We used a machine-learned model to estimate what the named method would give for every value below; these are not calculations or measurements. Some random noise has been added.

The work of separation that ML-estimated r²SCAN+rVV10 assigns to Sn (100) bonded to OsB2 (210) with chlorine at 2.5 atoms per nm² in between (remark: this method has passed no lab check, and failed one on pairs that react) is 1.27 J m-2.
The ML-estimated HSE06 hybrid DFT prediction for the interstitial detachment energy (cost of moving the added interstitial far from the cluster, all species neutral) of fluorine at an interstitial site attached to a cluster of two In substituted next to a vacancy in diamond cubic Si (Fd-3m) is 2.5 eV.
The ML-estimated HSE06 hybrid DFT prediction for the E_bind (isolated defects minus complex) for neutral defects of a chromium-for-calcium substitution paired with a bromine-for-fluorine substitution (Cr_Ca–Br_F) in cubic CaF2 is 0.8 eV.
For one carbon atom in an interstitial position added to a monovacancy with four P substituted in its first shell in silicon-I, we find the ML-estimated HSE06 hybrid DFT interstitial trapping energy (energy before capture minus energy after, neutral charge states throughout) to be 0.7 eV.
Applied to a single germanium atom replacing Si at the interface between Er (hcp) and Si (110) (remark: an idealized interface), ML-estimated r2SCAN meta-GGA gives the interface segregation energy (referenced to the dopant inside the semiconductor, negative if the best interface site attracts it) as 0.01 eV.
Result for a complex of tungsten in an interstitial position and carbon in an interstitial position in zinc-blende CdTe, ML-estimated HSE06 hybrid DFT level, binding energy (positive if they attract) (between neutral defects): 4.7 eV.
Applied to Cu (001)/V2O5 (001) with an amount of manganese equivalent to 0.25 ML between film and substrate (remark: this method failed a lab check: a work of adhesion's change between two substrates), ML-estimated r²SCAN+rVV10 gives the separation energy per unit area (after relaxation, impurity kept on the side that minimizes the energy) as about 1.35 J m-2.
